Estimated by a model fitted to DFT

Compound, Theory, Remark, Work of separation W_sep [J/m²]
hexagonal LaZn5(10-10)/tetragonal CuGaSe2(103) interface, ML-r2SCAN+rVV10, this method failed a lab check: work of separation, 1.91
R-3m NaRhO2(0001) on Fm-3m Ar(111), ML-r2SCAN+rVV10, -, 0.2
hexagonal Co(0001)/hexagonal CaAgAs(10-10) interface, ML-r2SCAN+rVV10, this method failed a lab check: work of separation, 2.4
tetragonal NbPd3(101)/tetragonal BaSe3(100) interface, ML-r2SCAN+rVV10, this method failed a lab check: work of separation, 3.4
bcc W(111)/trigonal ZrTe2(0001) interface, ML-r2SCAN+rVV10, -, 1.66
tetragonal Zr2Si(001)/orthorhombic AuSn4(010) interface, ML-r2SCAN+rVV10, -, 3.02
C15 YNi2(110)/fcc Pt(110) interface, ML-r2SCAN+rVV10, -, 5.07
rhombohedral Al4C3(0001)/A-type Nd2O3(0001) interface, ML-r2SCAN+rVV10, -, 1
Bi(0001) on TiO2-ended BaTiO3(001) (cubic perovskite structure), ML-r2SCAN+rVV10, this method failed a lab check: a work of adhesion's change between two substrates, 0.48
tetragonal Cr5B3(101)/monoclinic Pt3Si(10-1) interface, ML-r2SCAN+rVV10, -, 4.39
cubic RuAl(111)/trigonal HfS2(0001) interface, ML-r2SCAN+rVV10, this method failed a lab check: work of separation, 1.82
P63/mmc TaS2(0001) on Fm-3m NaCl(110), ML-r2SCAN+rVV10, this method failed a lab check: work of separation, 0.28